formula	symmetry	functional	formation energy [eV atom⁻¹]
CuNiPtS4	Imma	ML-r²SCAN	-0.45
triclinic Cs3SnPS7	P-1	ML-r2SCAN+rVV10	-0.99
tetragonal ZrTa5C2	P4mm	ML-r²SCAN	-0.45
tetragonal NbMn9In2	P4/mmm	ML-r²SCAN	0.00